Estimates, from a fitted model

Table. ML-estimated Young's modulus [GPa].
Sr2NaAlSi2 (Cmce, No. 64), 63
Ta0.52Fe0.48, 260
Ca4.43Tb0.57Ge4, 80
VMnTa, 210
Al7CoAg2 (P4/mnc, No. 128), 130
Nb2FeCo, 190
Al0.96Cu0.04, 100
Gd5Mg5Al12Fe4W6, 150